Estimated by a model fitted to DFT

cubic HfIr₃(100) on top of cubic HfMo₂(100) was studied in ML-r²SCAN+rVV10, where its work of separation W_sep equals 6.26 J/m². Within ML-r²SCAN+rVV10, tetragonal BaTiO₃(100) on top of tetragonal Si₃Ge(110) [diamond structure (100)] is found to have a work of separation W_sep of 1.9 J/m². rhombohedral LaSb₅O₁₂(101̄4) on top of orthorhombic ZrO₂(110) was studied in ML-r²SCAN+rVV10, where its work of separation W_sep equals 1.38 J/m². Within ML-r²SCAN+rVV10, hexagonal Pt₂Ge(101̄1) on top of cubic Ta(100) is found to have a work of separation W_sep of 5.4 J/m². Within ML-r²SCAN+rVV10, orthorhombic Ag₃Sn(001) on top of cubic TmTl(100) is found to have a work of separation W_sep of 2.34 J/m². hexagonal Zr₅Al₃C(0001) on top of rhombohedral RbTbSe₂(0001) was studied in ML-r²SCAN+rVV10 (remark: this method failed a lab check: work of separation), where its work of separation W_sep equals 0.49 J/m². Within ML-r²SCAN+rVV10, hexagonal AuSn(101̄0) on top of hexagonal Re(101̄0) is found to have a work of separation W_sep of 2.67 J/m². cubic Mo(110) on top of tetragonal PdS(001) was studied in ML-r²SCAN+rVV10 (remark: this method failed a lab check: work of separation), where its work of separation W_sep equals 3.21 J/m².